H10N2O11 (P-1) was studied in ML-r2SCAN+rVV10, where its mean electron mass equals 14.2 electron masses.
amorphous Al56La44 oxide was studied in ML-r2SCAN+rVV10 (remark: a learned potential made the glass), where its Young's modulus equals 97 GPa.
melt-quenched amorphous MgO/Y2O3-doped SiO2 (9.1 mol% MgO and 1.5 mol% Y2O3) was studied in ML-DFT-HSE06 (remark: a learned potential made the glass), where its estimated gap with tail states equals 5.93 eV.
CuAu(101) on Ta-ended TaN(0001) (ε-TaN structure) was studied in ML-r2SCAN+rVV10 (remark: this method failed a lab check), where its work of separation equals 4.48 J/m².
Within ML-r2SCAN with HSE06 band edges, ScNiGa2 on CdZnTe2(001) (remark: this method failed a lab check) is found to have an electron barrier of 0.55 eV.
cubic HfO2 (110)/cubic BeS (110) was studied in ML-r2SCAN+rVV10 with HSE06 band edges, where its valence offset (film less substrate) equals -1.89 eV.
The point defect S_Se in IrSbSe (P2_13) was studied in ML-r2SCAN with HSE06 band edges (remark: further charges may be stable), where its transition level above valence band (+1/0) equals 0.01 eV.
Within ML-r2SCAN+rVV10, a stack of two Ca2CuO2Br2 monolayers (remark: this method failed a lab check) is found to have a work of separation of 0.274 J/m².
Within ML-r2SCAN+rVV10 with HSE06 band edges, the point defect Ga_In in In2Te3 (I4_1md) (in the growth that favours it most) (remark: further charges may be stable) is found to have a formation energy with Fermi level in mid gap of 0.14 eV.
CaMn2(HPO4)(PO4)2 (P6422) was studied in ML-DFT-HSE06, where its estimated band gap equals 3.25 eV.
Within ML-r2SCAN+U, a neutral O vacancy in LiMgSbO4 (P4122) (O-rich) is found to have a defect formation energy of 3.96 eV.
Within ML-r2SCAN with HSE06 band edges, Na on Ba's site in Ba2MgSi2O7 (C2/c) (in the growth that favours it most) (remark: further charges may be stable) is found to have a formation energy with Fermi level in mid gap of 0.08 eV.
Within ML-r2SCAN+rVV10, amorphous Lu53Y36B11 oxide (remark: a learned potential made the glass) is found to have a Young's modulus of 112 GPa.
a wurtz-stannite Cu2MgSiS4 (110)/monoclinic NbAs2 (20-1) stack, coincidence cell 4 was studied in ML-r2SCAN+rVV10 (remark: this method failed a lab check), where its work of separation equals 0.62 J/m².
Within ML-r2SCAN+rVV10, Gd3I24LuRb12 (Cm) is found to have a shear modulus of 5.0 GPa.
H14MgN4Ni10O8 (P-1) was studied in ML-r2SCAN+rVV10, where its shear modulus equals 26.8 GPa.
Within ML-r2SCAN+rVV10 with HSE06 band edges, Pt (111) bonded to LiNbO3 (11−20) (lithium niobate structure) is found to have an electron barrier of 1.52 eV.
H6IrY (R-3m) (at 300 K) was studied in ML-DFT-r2SCAN, where its isotopically pure lattice thermal conductivity equals 6.2 W/(m K).
A dilute As solute in Ru (Fm-3m) was studied in ML-DFT-r2SCAN, where its heat of solution from its element equals 0.61 eV.
Within ML-RPBE, the (001) surface of CaLaGe2 (Amm2) is found to have an adsorption energy of N by RPBE of -0.61 eV.
Within ML-r2SCAN+rVV10 with HSE06 band edges, I-42m Cu2CdSiTe4(001) on Pbca HfO2(011) is found to have a valence offset (film less substrate) of 3.17 eV.
amorphous Ni64Zr36 oxide was studied in ML-r2SCAN+rVV10 (remark: a learned potential made the glass), where its Young's modulus equals 122 GPa.
Within ML-r2SCAN+rVV10, amorphous Si63B37 oxynitride with 20% N (remark: a learned potential made the glass) is found to have a formation energy of -2.38 eV/atom.
Within ML-DFT-r2SCAN, a (1-11) slab of AuO6Ru2Y (P1) is found to have a work function of 4.99 eV.